# Learned estimates of DFT results for possibly hypothetical materials

With an ML model of the study of adsorption in HSE06+D4 (starting from r2SCAN's structures), we obtain for the (100) Ba3SrAs2N surface (Immm) a ΔE_ads(H2O) at the HSE06-D4 level of -0.8 eV. Calculations on the (10-10) Ni2Bi3 surface (P63/mmc) with ML-DFT (r2SCAN) yield a r2SCAN E_ad(H2O) of -0.3 eV. Calculations on the (112) DyY2Zr2Sc4Ga6 surface (P4/nmm) with ML-DFT (r2SCAN) yield a DFT-r2SCAN adsorption energy of atomic hydrogen of -1.3 eV. With ML-RPBE, we obtain for the (201) surface of Cu2CSe3 (Cmc21) a RPBE E_ad(OH) of 0.4 eV. With an ML model of the study of adsorption in HSE06+D4 (starting from r2SCAN+rVV10's structures), we obtain for the (210) surface of NaMg6InS8 (Fm-3m) a ΔE_O* (HSE06+D4) of 1.5 eV. With ML-RPBE, we obtain for the (010) Ca2Ni2Hg surface (Cmmm) a H adsorption energy (RPBE) of -0.5 eV. Calculations on the (010) LaY2Sc3O9 surface (C222) with an ML model of the study of adsorption in HSE06+D4 (starting from r2SCAN's structures) yield a ΔE_F* (HSE06+D4) of -0.1 eV. With ML-DFT (r2SCAN), we obtain for the (001) K2Pd2Se surface (I4/mmm) a DFT-r2SCAN adsorption energy of atomic hydrogen of 0.3 eV. With ML-DFT (r2SCAN), we obtain for the (001) surface of W2AlSi3 (P4mm) a DFT-r2SCAN adsorption energy of atomic carbon of 1.5 eV. Calculations on the (100) YbPdGe surface (Imm2) with ML-DFT (r2SCAN) yield a r2SCAN E_ad(NH3) of -1.0 eV. With an ML model of the study of adsorption in HSE06+D4 (starting from r2SCAN's structures), we obtain for the (211) LaMoB4 surface (Pbam) a ΔE_O* (HSE06+D4) of -2.5 eV. Calculations on the (100) surface of BaNiSnPdAu2 (Cmc21) with ML-RPBE yield a RPBE E_ad(OOH) of 2.8 eV. Calculations on the (31-1) ZrSnGe surface (C2/m) with ML-DFT (r2SCAN) yield a DFT-r2SCAN adsorption energy of atomic hydrogen of -0.3 eV. Calculations on the (001) MnV2Te6 surface (C2/m) with ML-RPBE yield a H adsorption energy (RPBE) of 0.5 eV. With ML-DFT (r2SCAN), we obtain for the (010) Al3SiCN3 surface (Pmn21) a r2SCAN E_ad(COOH) of -1.2 eV. With an ML model of the study of adsorption in HSE06 (starting from r2SCAN's structures), we obtain for the (010) Ba3Sc(CO3)F7 surface (Cmcm) a CO adsorption energy (HSE06) of -0.1 eV. Calculations on the (010) SmAl4NiC7N7 surface (P-1) with ML-DFT (r2SCAN) yield a DFT-r2SCAN adsorption energy of atomic hydrogen of -0.1 eV. With an ML model of the study of adsorption in HSE06 (starting from r2SCAN's structures), we obtain for the (011) BaMgNi2 surface (Pmma) a HCOO adsorption energy (HSE06) of -3.2 eV. With an ML model of the study of adsorption in HSE06+D4 (starting from r2SCAN+rVV10's structures), we obtain for the (10-11) Rb8HBr3Cl4 surface (R-3m) a ΔE_ads(CO) at the HSE06-D4 level of -0.4 eV. With ML-DFT (r2SCAN), we obtain for the (01-12) BiV2Se4 surface (P3m1) a DFT-r2SCAN adsorption energy of atomic hydrogen of 0.0 eV. Calculations on the (111) surface of La2Zn3In3 (P4/m) with an ML model of the study of adsorption in HSE06 (starting from r2SCAN's structures) yield an E_ad of O using HSE06 of -1.4 eV. Calculations on the (112) Cs5Ta3Si4Ge3 surface (Immm) with ML-DFT (r2SCAN) yield a DFT-r2SCAN adsorption energy of atomic hydrogen of -0.4 eV. Calculations on the (10-10) LaPd3B2 surface (P6/mmm) with an ML model of the study of adsorption in HSE06+D4 (starting from r2SCAN+rVV10's structures) yield a ΔE_ads(CO) at the HSE06-D4 level of -1.9 eV. Calculations on the (0001) NaBa2RhAs2O9 surface (P-3m1) with an ML model of the study of adsorption in HSE06+D4 (starting from r2SCAN's structures) yield a ΔE_H* (HSE06+D4) of 0.1 eV. With an ML model of the study of adsorption in HSE06+D4 (starting from r2SCAN's structures), we obtain for the (10-10) IrAg surface (P63/mmc) a ΔE_N* (HSE06+D4) of 0.8 eV. With ML-RPBE, we obtain for the (001) TiZn12Ni4Pd3Rh12 surface (P1) a N adsorption energy (RPBE) of 0.2 eV. With ML-RPBE, we obtain for the (10-10) Pd2Ge surface (P-62m) a RPBE E_ad(OOH) of 3.7 eV. Calculations on the (010) Y2GaAs surface (Cmcm) with an ML model of the study of adsorption in HSE06 (starting from r2SCAN's structures) yield an E_ad of O using HSE06 of -1.5 eV. Calculations on the (100) Ag4B2P surface (Pnma) with an ML model of the study of adsorption in HSE06 (starting from r2SCAN's structures) yield an OH adsorption energy (HSE06) of -0.1 eV. With ML-DFT (r2SCAN), we obtain for the (101) YNiSi surface (Pnma) a r2SCAN E_ad(H2O) of -0.9 eV. Calculations on the (110) Er2GaTe surface (Cmcm) with an ML model of the study of adsorption in HSE06+D4 (starting from r2SCAN's structures) yield a ΔE_ads(OH) at the HSE06-D4 level of -2.0 eV. With ML-RPBE, we obtain for the (100) Cu9Au6Se10 surface (C2/m) a H adsorption energy (RPBE) of 0.0 eV.